# Approximate values from a learned model for known or invented materials (not simulated directly)

Calculations on non-crystalline La-Al-Sc-O-N (cation ratio La:Al:Sc = 41:36:23, N/(N+O) = 0.2) with ML-r2SCAN (remark: a learned potential made the glass) yield an energy of formation per atom of -3.0 eV per atom.

With ML-HSE06, we obtain for BaCdSnTe4 (Ama2) an ε_inf of 7.2.

With ML-r2SCAN, we obtain for V_O⁰ in Mg4CdIn4Ga2O8(PO4)4 (P-1) (O-rich growth conditions) a formation enthalpy of 4.2 eV.

With ML-r2SCAN+rVV10, we obtain for a (010)-oriented surface of TbSnGe (Cmcm) a surface energy σ of 1.2 J/m^2.

Calculations on Ag2F(10-10)/SrO(100), fit 2 with ML-r2SCAN+rVV10 with HSE06 band edges (remark: this method failed a lab check) yield a ΦBn of 3.3 eV.

Calculations on amorphous Ta0.8Nb0.2O1.52N0.65 on GaN with ML-r2SCAN with hybrid band edges (remark: a learned potential made the glass; this method failed a lab check) yield a CBO (barrier for electrons) of 0.4 eV.

Calculations on the Ge–MgS1−xSex (x = 0.3125) heterointerface, pseudomorphic on GaAs0.8125Sb0.1875(110) with ML-HSE06 + spin-orbit coupling (remark: this method failed a lab check) yield an electron barrier from Ge into MgS0.6875Se0.3125 of 0.6 eV.

With ML-r2SCAN with HSE06's shift, we obtain for non-crystalline Sb–Se (6 at.% Sb and 94 at.% Se) (remark: a learned potential made the glass; this method failed a lab check) a predicted Tauc bandgap Eg of 1.4 eV.

With ML-r2SCAN with HSE06's shift, we obtain for amorphous La68Sr32 oxide (remark: a learned potential made the glass; this method failed a lab check) a predicted Tauc bandgap Eg of 4.5 eV.

With ML-r2SCAN, we obtain for ScZr3Si4 (Pm) a resistivity ρ at 300 K of 30 μΩ-cm.

Calculations on 2L-V5P2Se4 with ML-r2SCAN+rVV10 (remark: this method failed a lab check) yield an interfacial work of separation of 0.38 J/m^2.

Calculations on Mg_Y in YScO3 (P6_3cm) (at the allowed chemical potentials that minimize its formation energy) with ML-r2SCAN with HSE06 band edges (remark: further charges may be stable) yield a defect formation energy at mid-gap of 1.1 eV.

With ML-r2SCAN, we obtain for Sr3TiO5 (P4/mmm) an incompressibility of 108 GPa.

Calculations on non-crystalline Pb–Se–S (14 at.% Pb, 57 at.% Se and 29 at.% S) with ML-r2SCAN (remark: a learned potential made the glass) yield a dielectric constant κ (static) of 12.

With ML-r2SCAN+rVV10, we obtain for the Re(0001)–1L α-In2Se3 (tetrahedral In down) interface a work per unit area to rigidly separate the interface of 3.0 J/m^2.

With ML-HSE06, we obtain for BaSrZr2O6 (I4mm) an ε_inf of 4.1.

Calculations on Chevrel-phase KMo6S8 with ML-PBEsol yield an incompressibility of 58 GPa.

Calculations on AuSn(10-10)/HfGeO4(001) with ML-r2SCAN+rVV10 with HSE06 band edges (remark: this method failed a lab check) yield a ΦBn of 1.4 eV.

Calculations on V and Ta on each other's sites in Li8TaV7O24 (R3) (charge: 0) with ML-r2SCAN yield a close anti-site pair energy of 0.5 eV.

With an ML model of a dielectric-dependent hybrid + spin-orbit coupling, we obtain for the β-AlInxGa1−xO3 (x = 0.25)–β-(YxIn1−x)2O3 (x = 0.25) heterointerface, pseudomorphic on β-Ga2O3(010) (remark: this method failed a lab check) a hole barrier from β-AlIn0.25Ga0.75O3 into β-Y0.5In1.5O3 of -0.3 eV.

With ML-r2SCAN, we obtain for La2ZrN2 (I4/mmm) an incompressibility of 99 GPa.

Calculations on the (01-11) surface of Ir2Rh (P-3m1) with ML-r2SCAN+rVV10 yield a work function φ of 5.5 eV.

With ML-r2SCAN, we obtain for WRu2Ir (Pmm2) a formation energy of -0.2 eV per atom.

With ML-r2SCAN+rVV10, we obtain for a CuZn(110)/orthorhombic perovskite-structured CaZrO3(001) stack (remark: this method failed a lab check) an ideal work of separation (W_sep) of 1.0 J/m^2.